Compound  Symmetry  Theory  Enthalpy of formation [eV atom⁻¹]
orthorhombic Sn3ZrO8  Immm  ML-r2SCAN+rVV10  -2.4